Machine-learning estimates, not calculations

estimated HSE gives Ag on Hf's site next to C on O's site in monoclinic HfO2 (space group P21/c) (remark: shallow levels aren't counted) a transition level above valence band (+4/+3) of 1.25 eV.